Machine-learning estimates.

With an ML model of a dielectric-dependent hybrid + SOC, we obtain for LaGa0.75In0.25O3/KTaO3 on CaTiO3(001) (remark: this method failed a lab check) a CBO (KTaO3 relative to LaGa0.75In0.25O3) of -2.09 eV.